These calculated values have been blurred a little, so none is exact.

In the case of substitutional As on the Si site at the GaP/Si(001) interface (areal density 1.69 × 10¹⁴ cm⁻²), the energy on the substitutional site in the interior of Si relative to the main interface site from approximate DFT (r2SCAN) is about 0.0 eV.
Result for Zr$_3$In on a gallium phosphide (100) substrate (remark: this method failed its lab check), approximate r2SCAN with HSE06 band edges level, n-type Schottky barrier height: 0.99 eV.
The approximate DFT (r2SCAN) value of the lowest energy found relative to the nearest-neighbour configuration for defects 3.89 Å apart in charge state 0 for the complex formed by a carbon atom occupying a silicon lattice site and a carbon atom occupying a silicon lattice site ($\mathrm{C_{Si}}$–$\mathrm{C_{Si}}$) in β-silicon nitride (P6$_3$/m) is 0.0 eV.
The short answer is that the approximate r2SCAN with HSE06 band edges n-type Schottky barrier height for zirconium nitride on a CdZnTe$_2$(001) substrate (remark: this method failed a lab check: a barrier's change between two contacts on one III–V crystal; this method failed a lab check: a barrier's change between two nitrides or other such compounds on Si or Ge) is about 0.70 eV.
Method: approximate r2SCAN+rVV10 with HSE06 band edges; property: CBO (film relative to the substrate); structure: P21/c La2Si2O7(011) on F-43m BeSe(100); value: about 0.80 eV.
Approximate r2SCAN+rVV10 with HSE06 band edges predicts the VBO (film relative to the substrate) for a monoclinic scandium tantalate (110)/cubic lead sulfide (110) heterostructure to be -3.17 eV.
Evaluating the (+/2+) double donor level above the valence band for the complex formed by a nitrogen atom occupying an oxygen lattice site and a lithium atom occupying a gallium lattice site ($\mathrm{N_{O}}$–$\mathrm{Li_{Ga}}$) in beta-gallium oxide with approximate hybrid DFT (HSE06) gives 2.5 eV.
Going by approximate hybrid DFT (HSE06), the binding energy of the complex (neutral pair from neutral constituents, energy released on pairing) for a beryllium divacancy ($\mathrm{V_{Be}}$–$\mathrm{V_{Be}}$) in bromellite (beryllium oxide) (remark: v_Be–v_Be can rearrange into a lower defect) should be 1.05 eV.
The short answer is that the approximate r2SCAN+rVV10 with HSE06 band edges VBO (bottom layer relative to the top layer) for the tin monoxide/WSTe vdW heterojunction (remark: this method failed a lab check: barrier for holes) is about 1.40 eV.
The approximate hybrid DFT (HSE06) prediction for the interfacial segregation energy (Si bulk reference) of Bi in place of Ge or Si at the interface of Si0.5Ge0.5 on Si(111) (1.95×10¹⁴ per cm²) (remark: the alloy is an ordered stand-in) is about 0.0 eV.
